Properties predicted by machine learning for real and hypothetical materials

Crystal, Method, Remark, Schottky barrier height for electrons [eV]
Zr₃Cu₄Si₂ on In₂AsP (001), ML-r²SCAN with HSE06 band edges, this method failed a lab check, -0.06
Ti₂Pd on AlGaSb₂ (110), ML-r²SCAN with HSE06 band edges, this method failed a lab check, 0.34
Rh2Sb on 4H-SiC(000-1), ML-r²SCAN with HSE06 band edges, this method failed a lab check, 1.17
Pt2Ga3 on Si(110), ML-r²SCAN with HSE06 band edges, this method failed a lab check, 0.69
YIn on F-terminated diamond (100), ML-r²SCAN with HSE06 band edges, this method failed a lab check, 0.33
AlSi₂ on Si (111), ML-r²SCAN with HSE06 band edges, this method failed a lab check, 0.55
CuAl on GaAs (110), ML-r²SCAN with HSE06 band edges, this method failed a lab check, 0.63
NbAu₂ on InGaAs₂ (001), ML-r²SCAN with HSE06 band edges, this method failed a lab check, -0.05